Learned estimates of DFT results for materials that may not exist.

At the ML-r2SCAN level, the (100) surface of LiFeO2 (P213) shows an E_vac − E_VBM of 4.92 eV.